Estimates, from a fitted model

YKTe2 (R-3m) is known to have a room-temperature ML-estimated lattice constant a of 4.350 ångströms.
The room-temperature ML-estimated melting point T_m of V4Sb3 is 1685 kelvin.
The ML-estimated band gap of SiSc4S7.68Se0.32 (space group F-43m) is 2.46 eV.
Property summary for Al3Cu (Im-3): ML-estimated bulk modulus, 96 GPa.
% In1.65Cu1.37Se1.63: ML-estimated total thermal conductivity = 2.99 W/mK
Yes — the room-temperature ML-estimated band gap of C0.94Ge0.06O2 is 8.33 eV.
Nominal ML-estimated Young's modulus of VCrCo6: 320 GPa
By comparison, the ML-estimated band gap energy of CdBaGeS4 is 3.33 eV.